InAg1.75Sb5.55Bi0.2Se11: ML-estimated bandgap = 0.74 electronvolts